Machine-learning estimates, not calculations

ML-r2SCAN+rVV10 gives Bi(0001) deposited on PbO(001) (litharge structure) (remark: this method failed a lab check: a work of adhesion's change between two substrates) a work of separation of 0.31 J/m².
ML-r2SCAN+rVV10 gives a film of NiSi2(110) [Fm-3m] on SrO(100) [Fm-3m] (remark: this method failed a lab check: work of separation) a work of separation of 1.03 J/m².
ML-r2SCAN+rVV10 gives AgMg(110) deposited on TaN-terminated Ta2N(10−11) (ε-Fe2N structure) (remark: this method has passed no lab check, and failed one on pairs that react) a work of separation of 2.01 J/m².
ML-r2SCAN+rVV10 predicts that a film of Cu2SnS3(010) [Cc] on CuGaSe2(110) [I-42d] has a work of separation of 1.26 J/m².
ML-r2SCAN+rVV10 predicts that W(110) deposited on B-terminated AlB2(0001) (aluminium diboride structure) (remark: this method has passed no lab check, and failed one on pairs that react) has a work of separation of 5.14 J/m².
ML-r2SCAN+rVV10 gives F-43m SiC(110) on Fm-3m PbS(110) a work of separation of 1.89 J/m².
ML-r2SCAN+rVV10 gives R-3m HgIn(01-12) on C2/m NbTe2(20-1) a work of separation of 0.66 J/m².
ML-r2SCAN+rVV10 predicts that Sr(111) deposited on WSi2(110) (molybdenum disilicide structure) (remark: this method has passed no lab check, and failed one on pairs that react) has a work of separation of 1.82 J/m².
ML-r2SCAN+rVV10 gives a film of Bi(01-12) [R-3m] on V3Si(100) [Pm-3n] a work of separation of 2.4 J/m².
ML-r2SCAN+rVV10 gives a film of Y5Ge3(0001) [P63/mcm] on NbSi2(0001) [P6222] a work of separation of 2.68 J/m².
ML-r2SCAN+rVV10 gives a film of CuAlO2(01-12) [R-3m] on SiC2N4(100) [Pn-3m] a work of separation of 1.03 J/m².
ML-r2SCAN+rVV10 gives a film of ZrPtGe(100) [Pnma] on Hf(0001) [P63/mmc] a work of separation of 3.92 J/m².
ML-r2SCAN+rVV10 predicts that R-3 MgPdF6(0001) on R-3c CaCO3(0001) has a work of separation of 1.08 J/m².
ML-r2SCAN+rVV10 gives a film of Ta2B(001) [I4/mcm] on NiB(010) [Cmcm] a work of separation of 4.86 J/m².
ML-r2SCAN+rVV10 gives a film of NiS(11-20) [R3m] on YSe(100) [Fm-3m] a work of separation of 1.93 J/m².
ML-r2SCAN+rVV10 predicts that a film of AuZn(111) [Pm-3m] on WP2(111) [Cmc21] has a work of separation of 2.05 J/m².
ML-r2SCAN+rVV10 predicts that a film of ZrSiS(001) [P4/nmm] on Co2B(110) [I4/mcm] has a work of separation of 2.33 J/m².
ML-r2SCAN+rVV10 predicts that a film of InP(110) [F-43m] on ZnIn2Te4(001) [I-4] has a work of separation of 0.66 J/m².
ML-r2SCAN+rVV10 gives a film of Ca3SnO(100) [Pm-3m] on Li3Sb(100) [Fm-3m] a work of separation of 1.62 J/m².
ML-r2SCAN+rVV10 predicts that a film of ScSe(100) [Fm-3m] on BaO(100) [Fm-3m] (remark: this method failed a lab check: work of separation) has a work of separation of 1.14 J/m².
ML-r2SCAN+rVV10 gives Fm-3m ScS(100) on Imm2 Cu2SnTe3(010) a work of separation of 0.61 J/m².
ML-r2SCAN+rVV10 gives a film of NbP(101) [I41md] on Ge(110) [Fd-3m] (remark: this method failed a lab check: work of separation) a work of separation of 2.06 J/m².
ML-r2SCAN+rVV10 gives a film of SrHg(110) [Pm-3m] on NaInSe2(10-14) [R-3m] (remark: this method failed a lab check: work of separation) a work of separation of 1.03 J/m².
ML-r2SCAN+rVV10 predicts that a film of LaGaO3(001) [Pnma] on ScPdSb(110) [F-43m] has a work of separation of 1.66 J/m².